{"compound": "amorphous S₂₇Sr₃₃Te₄₀", "method": "ML-r2SCAN+rVV10", "remark": "a learned potential made the glass", "mean nearest-neighbour bond distance [angstrom]": 2.744}
{"compound": "amorphous As₃₄In₁₄Se₂₁Te₃₁", "method": "ML-r2SCAN+rVV10", "remark": "a learned potential made the glass", "mean nearest-neighbour bond distance [angstrom]": 2.655}
{"compound": "amorphous Lu44Ta38Hf18 oxide", "method": "ML-r2SCAN+rVV10", "remark": "a learned potential made the glass", "mean nearest-neighbour bond distance [angstrom]": 2.127}
{"compound": "amorphous Ir₄₃Ta₈W₄₉", "method": "ML-r²SCAN", "remark": "a learned potential made the glass", "mean nearest-neighbour bond distance [angstrom]": 2.813}
{"compound": "amorphous Al₁₆Co₁₆Fe₆₈", "method": "ML-r²SCAN", "remark": "a learned potential made the glass", "mean nearest-neighbour bond distance [angstrom]": 2.588}
{"compound": "amorphous Si₀.₄₈B₀.₃Zr₀.₁₈Ca₀.₀₄OxNy (N/(N+O) = 0.26)", "method": "ML-r2SCAN+rVV10", "remark": "a learned potential made the glass", "mean nearest-neighbour bond distance [angstrom]": 1.768}
{"compound": "amorphous B₃₈Fe₅₀W₁₂", "method": "ML-r²SCAN", "remark": "a learned potential made the glass", "mean nearest-neighbour bond distance [angstrom]": 2.400}
{"compound": "amorphous Hf57Ta23Zr20 oxynitride with 27% N", "method": "ML-r2SCAN+rVV10", "remark": "a learned potential made the glass", "mean nearest-neighbour bond distance [angstrom]": 2.109}